{"formula": "ordered Mg₀.₅Hg₀.₅TiVO₄", "sg": "No. 4", "xc": "ML-r2SCAN+U", "predicted band gap [eV]": 0.79}
{"formula": "junction between Si₁₋ₓGeₓ (x = 0.21875) and GaAs₁₋ₓPₓ (x = 0.875) on a (110) Si substrate", "xc": "ML-HSE06 with spin–orbit coupling", "remark": "this method failed a lab check", "hole barrier from the first layer into the second [eV]": 0.30}
{"formula": "Cd2TaN3", "sg": "Cmc21", "xc": "ML-HSE06", "remark": "without LO-TO splitting", "highest zone-center phonon frequency [cm⁻¹]": 885}
{"formula": "O₇STe₂", "sg": "No. 31", "case": "Rh_Te center", "xc": "ML-DD-RSH-CAM", "remark": "further charges may be stable", "transition level above valence band (0/-1) [eV]": 2.12}
{"formula": "NaCl-type zirconium monophosphide", "xc": "ML-PBEsol", "predicted band gap [eV]": 0.00}
{"formula": "amorphous Fe59Zr30Co11", "xc": "ML-r²SCAN", "remark": "a learned potential made the glass; the modulus is about 15% above a fully relaxed glass's", "Young's modulus [GPa]": 110}
{"formula": "cubic SiC₂N₄ (110)/tetragonal Ba₃SiO₅ (001) interface", "xc": "ML-r2SCAN+rVV10 with HSE06 band edges", "valence offset (film less substrate) [eV]": -1.88}
{"formula": "CuIn₂O₄", "sg": "No. 91", "xc": "ML-r²SCAN", "hole mass [m_e]": 9.5}
{"formula": "AlSbTeZn", "sg": "No. 25", "case": "Si_Al center", "xc": "ML-r2SCAN+rVV10 with HSE06 band edges", "remark": "further charges may be stable", "transition level above valence band (+1/0) [eV]": 1.33}
{"formula": "orthorhombic TiGe₂ (010)/trigonal Pr₂O₃ (011̄1) stack, fit 3", "xc": "ML-r2SCAN+rVV10", "remark": "this method failed a lab check", "work of separation [J/m²]": 1.08}
{"formula": "amorphous SiO2/HfO2 with an oxide layer of 75% Ac and 25% Ge", "xc": "ML-r²SCAN", "remark": "a learned potential made the glass; this method failed a lab check; the HfO2 is largely crystalline", "threshold shift [V]": -0.531}
{"formula": "amorphous Si₀.₈₇B₀.₁₃O₀.₈₈₈N₀.₆₉₈", "xc": "ML-r2SCAN with HSE06's shift", "remark": "a learned potential made the glass; this method failed a lab check", "predicted Tauc gap [eV]": 5.17}
{"formula": "CaAl₂/InAlAs₂ (110) interface", "xc": "ML-r²SCAN", "interface energy [J/m²]": -0.05}
{"formula": "junction between In₀.₆₂₅Ga₀.₃₇₅As₀.₈₁₂₅P₀.₁₈₇₅ and AlAs on a (001) InP substrate", "xc": "ML-HSE06 with spin–orbit coupling", "remark": "this method failed a lab check", "electron barrier from the first layer into the second [eV]": 0.60}
{"formula": "Co(0001) on PbF2(111) (fluorite structure)", "xc": "ML-r2SCAN+rVV10 with HSE06 band edges", "electron barrier [eV]": 2.32}
{"formula": "amorphous Ge₁₉Te₇₂S₉", "xc": "ML-r2SCAN+D3", "remark": "a learned potential made the glass", "predicted gap without tail states [eV]": 1.00}
{"formula": "Br₃F₂Sb", "sg": "No. 10", "xc": "ML-r2SCAN+rVV10", "hole mass [m_e]": 3.8}
{"formula": "AgAsCu₂O₄", "sg": "No. 121", "xc": "ML-r2SCAN+rVV10", "bulk modulus [GPa]": 109}
{"formula": "La3B2N3", "sg": "P2/m", "xc": "ML-PBEsol", "resistivity at 300 K [μΩ cm]": 53}
{"formula": "AgCaO₆Te₂", "sg": "No. 15", "xc": "ML-HSE06", "electronic permittivity": 4.06}
{"formula": "DyFeS3", "sg": "Pnma", "case": "at 300 K", "xc": "ML-r2SCAN+U", "isotopically pure lattice thermal conductivity [W/(m K)]": 2.40}
{"formula": "Cu3Au(111) on SiC(11−20) (4H structure)", "xc": "ML-r2SCAN+rVV10 with HSE06 band edges", "electron barrier [eV]": 1.62}
{"formula": "double perovskite calcium magnesium tungstate", "case": "Al_Mg center", "xc": "ML-r2SCAN with HSE06 band edges", "remark": "further charges may be stable", "transition level above valence band (+1/0) [eV]": 4.10}
{"formula": "BaRu", "sg": "R-3m", "xc": "ML-r2SCAN+rVV10", "formation energy [eV per atom]": 0.06}